Properties predicted by machine learning for possibly hypothetical materials:

According to ML-r2SCAN with HSE06 band edges, ScNi2/InAlAs2(001) (remark: this method failed a lab check) has a φBn of 0.34 eV.
At the ML-r2SCAN with HSE06 band edges level, Ca2N/4H-SiC(0001) (remark: this method failed a lab check) shows a φBn of 1.36 eV.
According to ML-r2SCAN with HSE06 band edges, WIr3/ZnTe(001) (remark: this method failed a lab check) has a φBn of 1.55 eV.
According to ML-r2SCAN with HSE06 band edges, Nb3Ir/H-terminated diamond(110) (remark: this method failed a lab check) has a φBn of 4.76 eV.
At the ML-r2SCAN with HSE06 band edges level, ScRh/AlN(0001) (remark: this method failed a lab check) shows a φBn of 2.55 eV.
At the ML-r2SCAN with HSE06 band edges level, ZrVSi/GaN(10-10) (remark: this method failed a lab check) shows a φBn of 0.85 eV.
According to ML-r2SCAN with HSE06 band edges, TaIr on O-terminated diamond(110) (remark: this method failed a lab check) has a φBn of 3.35 eV.
At the ML-r2SCAN with HSE06 band edges level, TaB on GaP(001) (remark: this method failed a lab check) shows a φBn of 1.12 eV.
At the ML-r2SCAN with HSE06 band edges level, HfOs/Ge(110) (remark: this method failed a lab check) shows a φBn of 0.43 eV.
According to ML-r2SCAN with HSE06 band edges, Co2Si/Si(100) (remark: this method failed a lab check) has a φBn of 0.59 eV.
According to ML-r2SCAN with HSE06 band edges, LaRh2/c-BN(001) (remark: this method failed a lab check) has a φBn of 3.88 eV.
At the ML-r2SCAN with HSE06 band edges level, TaMoN/GaN(10-10) (remark: this method failed a lab check) shows a φBn of 0.66 eV.
At the ML-r2SCAN with HSE06 band edges level, CuAl2 on GaN(000-1) (remark: this method failed a lab check) shows a φBn of 0.45 eV.
At the ML-r2SCAN with HSE06 band edges level, PtBi2 on α-Ga2O3(0001) (remark: this method failed a lab check) shows a φBn of 1.62 eV.
At the ML-r2SCAN with HSE06 band edges level, ScCo/O-terminated diamond(110) (remark: this method failed a lab check) shows a φBn of 3.68 eV.
At the ML-r2SCAN with HSE06 band edges level, Sc2Sb/F-terminated diamond(100) (remark: this method failed a lab check) shows a φBn of 0.41 eV.
According to ML-r2SCAN with HSE06 band edges, NiSi2 on ZnO(000-1) (remark: this method failed a lab check) has a φBn of -0.07 eV.
At the ML-r2SCAN with HSE06 band edges level, VPd3/Si(111) (remark: this method failed a lab check) shows a φBn of 0.64 eV.
According to ML-r2SCAN with HSE06 band edges, PdTe2/AlN(0001) (remark: this method failed a lab check) has a φBn of 1.88 eV.
According to ML-r2SCAN with HSE06 band edges, ScGa2/β-Ga2O3(100) (remark: this method failed a lab check) has a φBn of 0.00 eV.
At the ML-r2SCAN with HSE06 band edges level, IrO2/AlN(000-1) (remark: this method failed a lab check) shows a φBn of 4.12 eV.
According to ML-r2SCAN with HSE06 band edges, TaNi2Ga/InP(100) (remark: this method failed a lab check) has a φBn of 0.31 eV.
According to ML-r2SCAN with HSE06 band edges, ZrNi2Ga on CdTe(110) (remark: this method failed a lab check) has a φBn of -0.07 eV.
According to ML-r2SCAN with HSE06 band edges, LaC2/BP(001) (remark: this method failed a lab check) has a φBn of 0.91 eV.
According to ML-r2SCAN with HSE06 band edges, Sc3RuC4/N-terminated diamond(110) (remark: this method failed a lab check) has a φBn of 2.52 eV.
At the ML-r2SCAN with HSE06 band edges level, Gd3Si5/c-BN(110) (remark: this method failed a lab check; 4f levels left out) shows a φBn of 2.57 eV.
According to ML-r2SCAN with HSE06 band edges, GdSi/ZnSe(110) (remark: this method failed a lab check; 4f levels left out) has a φBn of 0.51 eV.
At the ML-r2SCAN with HSE06 band edges level, ErH2/β-Ga2O3(010) (remark: this method failed a lab check; 4f levels left out) shows a φBn of 0.05 eV.
According to ML-r2SCAN with HSE06 band edges, Ni3Sb/BeTe(110) (remark: this method failed a lab check) has a φBn of 1.75 eV.
At the ML-r2SCAN with HSE06 band edges level, Sc5Pb3/AlGaSb2(110) (remark: this method failed a lab check) shows a φBn of 0.27 eV.
According to ML-r2SCAN with HSE06 band edges, Ti3Cu4 on Ge(001) (remark: this method failed a lab check) has a φBn of 0.47 eV.
At the ML-r2SCAN with HSE06 band edges level, Sc5Si3/Si(100), with Pd segregated at the interface (remark: this method failed a lab check) shows a φBn of 0.26 eV.